A fitted model's guesses for possibly hypothetical materials (not first-principles results):

## Pt2Si(100)/InAs(100) interface
ML-r2SCAN+rVV10 with HSE06 band edges results
remark: this method failed a lab check
n-type barrier height: -0.2 eV

## Co2FeGa(111)/ZrSe2(0001) interface
ML-r2SCAN+rVV10 with HSE06 band edges results
remark: this method failed a lab check
n-type barrier height: 0.1 eV